Approximate values from a learned model for materials that may not exist

When orthorhombic Cs$_{4}$Rb$_{2}$SbAsO$_{8}$ (Imm2) is calculated with ML-DFT-r2SCAN, the shear modulus is 10.3 GPa.
When tetragonal La$_{5}$BS$_{4}$ (I4/mmm) is calculated with ML-r2SCAN+rVV10, the shear modulus is 45.6 GPa.